Surrogate-model predictions

When P-6m2 TaN(11-20) on Pnma YCuS2(001) is calculated with surrogate r²SCAN+rVV10 (remark: this method failed a lab check: work of separation), the ideal work of separation (W_sep) is 1.38 J/m^2.

We ran surrogate r²SCAN+rVV10 on cubic Ag(100) covered by tetragonal CoGa3(001) and found that its ideal work of separation (W_sep) is 2.14 J/m^2.

We ran surrogate r²SCAN+rVV10 on SiO2(100) [I-42d] covered by cubic Au(111) (remark: this method failed a lab check: work of separation) and found that its ideal work of separation (W_sep) is 1.26 J/m^2.

When cubic PdCu3(100) covered by cubic PtSn2(110) is calculated with surrogate r²SCAN+rVV10, the ideal work of separation (W_sep) is 2.52 J/m^2.

We ran surrogate r²SCAN+rVV10 on K(110) on AlN(10−10) (wurtzite structure) (remark: this method failed its lab check) and found that its separation work is 0.83 J/m^2.

We ran surrogate r²SCAN+rVV10 on the Pt(001)/rock salt-type HfN(110) interface (remark: this method has passed no lab check, and failed one on pairs that react) and found that its separation work is 4.55 J/m^2.

We ran surrogate r²SCAN+rVV10 on hexagonal ZrB2(11-20) covered by cubic LaMg(100) and found that its ideal work of separation (W_sep) is 2.77 J/m^2.

We ran surrogate r²SCAN+rVV10 on TaN(10-10) [P-6m2] covered by hexagonal Sr(10-11) and found that its ideal work of separation (W_sep) is 1.97 J/m^2.

We ran surrogate r²SCAN+rVV10 on cubic TbZn(111) covered by cubic Cu3Au(111) and found that its ideal work of separation (W_sep) is 3.02 J/m^2.

When Pnma Ni3B(001) on P6/mmm ThIr5(10-10) is calculated with surrogate r²SCAN+rVV10, the ideal work of separation (W_sep) is 4.61 J/m^2.

When cubic Rh2P(111) covered by tetragonal TiAl(101) is calculated with surrogate r²SCAN+rVV10, the ideal work of separation (W_sep) is 3.54 J/m^2.

When cubic CoSi(110) covered by orthorhombic Pd3B(001) is calculated with surrogate r²SCAN+rVV10, the ideal work of separation (W_sep) is 3.23 J/m^2.